Surrogate-model predictions

m-hafnium(IV) oxide, Ba_Hf–Sr_Hf
functional: surrogate HSE06
remark: shallow levels aren't counted
(2-/4-) defect level above the top of the valence band: 2.27 eV

zirconium(IV) oxide in P4_2/nmc, Ni_i migration, tetragonal, q = +2
functional: estimated HSE06
migration barrier: 2.29 eV

c-boron monoarsenide, Ca_B–F_i
functional: ML-estimated HSE06
association energy for Fermi level at the valence band maximum (energy released on pairing): 0.94 eV

indium gallium zinc oxide in P2/m, Ba_In–Na_Zn, ordered mixed crystal
functional: ML-predicted HSE06
association energy for (Ba_In–Na_Zn)× formed from Ba_In• + Na_Zn′ (energy released on pairing): 0.57 eV